These calculated values have been blurred a little, so none is exact

At the approximate HSE06 level, a Si atom occupying a Ga site paired with a Sn atom occupying a Ga site in beta-Ga2O3 (C2/m) (remark: at or just beyond a band edge in HSE06) shows a +2/0 charge-state transition energy above the VBM of 4.35 eV.
According to approximate HSE06, a vacancy left by a missing In atom immediately neighbouring the O monovacancy in c-In2O3 (remark: the host may rearrange around v_In–v_O(+3); the host may rearrange around v_In–v_O(+2)) has a transition level above valence band (+3/+2) of 0.37 eV.
At the approximate HSE06 level, As occupying one Si site and the Se_Si substitutional defect on neighbouring sites in diamond cubic Si shows a +1/0 charge-state transition energy above the VBM of 0.67 eV.
According to approximate HSE06, a nearest-neighbor pair of F on the O site and C replacing an O atom in α-quartz SiO2 (remark: C_O–F_O(+1) has rearranged away from the named sites; C_O–F_O(0) has rearranged away from the named sites) has a +1/0 level, VBM-referenced of 1.2 eV.
According to approximate HSE06, the Al_Si-Mg_Si complex in β-Si3N4 (P63/m) has a -1/-2 ionization level above the VBM of 1.47 eV.
At the approximate HSE06 level, Mg on Hf's site next to N on O's site in monoclinic HfO2 (remark: Mg_Hf–N_O(+3) has rearranged away from the named sites) shows a transition level above valence band (+3/+2) of 1.23 eV.
According to approximate HSE06, In on Sn's site next to N on O's site in rutile SnO2 (remark: In_Sn–N_O(+4) may not be converged) has a location of ε(+4/+3) above the valence band edge of 1.39 eV.
At the approximate HSE06 level, a nearest-neighbor pair of Ga substituting for Si and F at a C site in 4H-SiC (P63mc) shows a ε(+2/0) above the valence band maximum of 1.68 eV.